formula; symmetry; case; functional; remark; result
Ni3RhZn; P21/m; -; ML-r2SCAN meta-GGA; -; bulk modulus 201 GPa
Tl(0001) in contact with Sr-terminated orthorhombic perovskite-structured SrHfO3(101); -; -; ML-r2SCAN+rVV10; this method failed a lab check; work of separation 0.60 J/m²
Co3PtTe8; C2/m; -; ML-r2SCAN+rVV10, from the Fermi surface; -; mean plasma frequency 4.12 eV
HfSc8Ga3S5; P42/mmc; neutral Hf vacancy, Hf-rich; ML-r2SCAN+rVV10; -; formation energy 1.36 eV
GaAs(110) covered by MgTe2O5(110); -; -; ML-r2SCAN+rVV10; this method failed a lab check; work of separation 0.63 J/m²
Al0.375Ga0.625As/AlP on GaP(001); -; -; ML-HSE06 with spin–orbit coupling; this method failed a lab check; hole barrier from the first layer into the second 1.12 eV
BaZr(AsO4)2; P-3; (10-12) face; ML-r2SCAN meta-GGA; -; surface energy 0.60 J/m²
LiBi3GeO7; P63; Ca on O's site; an ML model of the study of a defect (r2SCAN, against HSE06's band edges, with one trapped carrier's self-interaction removed); further charges may be stable; defect's formation energy in mid-gap, under the growth that favours it 3.01 eV
bilayer Sr2CoO2Br2; -; -; ML-r2SCAN+rVV10; this method failed a lab check; work of separation 0.334 J/m²
Pb3GeO5; P21; F on O's site, in the growth that favours it most; ML-r2SCAN with HSE06 band edges; further charges may be stable; formation energy with Fermi level in mid gap 0.00 eV
Ta2MoN2; I4/mmm; (103) face; ML-r2SCAN meta-GGA; -; surface energy 2.31 J/m²
amorphous Si72H19N9 at 2.088 g/cm³; -; -; ML-r2SCAN+rVV10; a learned potential made the glass; Young's modulus 87 GPa
Ca4La3InGe8; Amm2; (013) face; ML-r2SCAN meta-GGA; -; work function 3.39 eV
a-Ga7S66Sb16Si11; -; -; ML-r2SCAN+D3; a learned potential made the glass; predicted gap without tail states 2.05 eV
β-(AlxIn1−x)2O3 (x = 0.75)/β-AlInxGa1−xO3 (x = 0.25) heterojunction, pseudomorphic on β-Al0.5Ga1.5O3(010); -; -; an ML model of a dielectric-dependent hybrid with spin–orbit coupling; this method failed a lab check; electron barrier from the first layer into the second -0.17 eV
Na(110) on TiSi-ended Ti5Si3(0001) (Mn5Si3 structure); -; -; ML-r2SCAN+rVV10; this method failed a lab check; work of separation 1.14 J/m²
Sc4Ru3Sn; R-3m; -; ML-r2SCAN meta-GGA; -; plasma frequency 3.65 eV
ZnxCd1−xSe (x = 0.1875)/InAs1−xSbx (x = 0.25) heterojunction, pseudomorphic on ZnTe(001); -; -; ML-HSE06 with spin–orbit coupling; this method failed a lab check; electron barrier from the first layer into the second -0.29 eV
a-Al0.84Si0.16OxNy (N/(N+O) = 0.12); -; -; ML-r2SCAN+rVV10; a learned potential made the glass; formation energy -2.92 eV/atom
RbBa5Y3SnO12; Cmmm; -; ML-r2SCAN meta-GGA; -; formation energy -3.00 eV per atom
GeSe3S; Pmmn; -; ML-r2SCAN+rVV10; -; formation energy -0.08 eV per atom
a-As21S32Sb22Se25; -; -; ML-r2SCAN with HSE06's shift; "a learned potential made the glass; this method failed a lab check"; predicted Tauc gap 1.60 eV
AcCdAsSe; Pmmn; (101) face; ML-r2SCAN+rVV10; -; ionization potential 4.66 eV
MgNiAuIn; F-43m; -; ML-r2SCAN meta-GGA; -; plasma frequency 7.50 eV
PbI2(0001) grown on MgTe2O5(010); -; -; ML-r2SCAN+rVV10 with HSE06 band edges; -; valence offset (film less substrate) -0.30 eV
a-As13Ge6S48Te33; -; -; ML-r2SCAN+rVV10; a learned potential made the glass; Young's modulus 16.4 GPa
P63/mmc ZrNi3(10-10) on Immm RbO(001); -; -; ML-r2SCAN+rVV10 with HSE06 band edges; this method failed a lab check; electron barrier 2.68 eV
Lu3Au3Sb4; I-43d; -; ML-r2SCAN meta-GGA; -; electronic permittivity 23.3
Cs2YPuS4; P2/m; -; ML-r2SCAN+rVV10; -; formation energy -2.06 eV per atom
SrCu4AsP2; P4/mmm; -; ML-r2SCAN meta-GGA; -; shear modulus 44.8 GPa
Ba2B2Ti4O13; C2/m; -; ML-r2SCAN+U and HSE06; -; static dielectric constant 26.8
Sr3TePt2C6O18; P63/m; -; ML-r2SCAN+U, with HSE06's ε∞; -; static dielectric constant 8.5